Machine-learning estimates, not calculations

[surrogate HSE06] alpha-aluminum oxide (R-3c, no. 167), Zn_Al-Sn_Al pair: pairing energy ((Sn_Al–Zn_Al) (q = -2) from Sn_Al (q = -1) + Zn_Al (q = -1), energy cost of separating the pair) = -0.3 eV
[ML-predicted HSE06] rutile SnO2 (P42/mnm), C on O's site next to Zr on Sn's site (remark: shallow levels aren't counted): ε(6+/4+) − Ev = 1.24 eV
[ML-HSE06] 4H-silicon carbide, Mnᵢ-N_Si pair: pairing energy ((N_Si–Mnᵢ) (q = 0) from N_Si (q = 0) + Mnᵢ (q = 0), energy cost of separating the pair) = 2.61 eV
[ML-estimated r²SCAN] silicon (Fd-3m, no. 227), Ni hopping between interstitial positions, diamond-cubic, doubly positive: migration barrier = 0.57 eV
[surrogate r²SCAN] LaAlO3 (R-3c), N migration by the interstitial mechanism, rhombohedral, charge +3: migration barrier = 1.04 eV
[ML-estimated HSE06] cubic zinc sulphide, Mnᵢ-Mn_Zn pair (remark: shallow levels aren't counted): ε(0/−) − Ev = 3.18 eV
[ML-HSE06] HfZrO4 (Pc), Ti on Hf's site next to interstitial Mn, an ordered alloy: pairing energy (neutral defects, energy cost of separating the pair) = 0.79 eV
[ML-predicted HSE06] wurtzite gallium(III) nitride (P6₃mc, no. 186), Oᵢ-Sc_Ga pair: pairing energy ((Sc_Ga–Oᵢ) (q = +1) from Sc_Ga (q = 0) + Oᵢ (q = +1), energy cost of separating the pair) = 0.5 eV
[ML-estimated HSE06] A-type lanthana, Niᵢ-Naᵢ pair: pairing energy ((Naᵢ–Niᵢ) (q = -1) from Naᵢ (q = +1) + Niᵢ (q = -2), energy cost of separating the pair) = 0.6 eV
[ML-predicted HSE06] germanium (Fd-3m, no. 227), Se hopping between interstitial positions, diamond-cubic, net charge 0: migration barrier = 1.4 eV
[ML-predicted HSE06] monoclinic hafnia, V_Hf-In_Hf pair (remark: shallow levels aren't counted): ε(−/3−) − Ev = 2.12 eV
[ML-predicted HSE06] rutile TiO2 (P42/mnm), Be on Ti's site next to Mg on Ti's site: pairing energy ((Be_Ti–Mg_Ti) (q = -4) from Be_Ti (q = -2) + Mg_Ti (q = -2), energy cost of separating the pair) = -0.16 eV